Machine-learning estimates, not calculations

At the ML-r2SCAN+rVV10 level, Im-3m Nb(110) on Fm-3m ZrO2(110) (remark: this method failed a lab check: work of separation) shows a work of separation of 2.24 J/m².